Estimated by a model fitted to DFT

At the ML-r2SCAN+rVV10 level, Fm-3m Pd(100) on I4/mmm In(110) shows a work of separation W_sep of 3.51 J/m^2.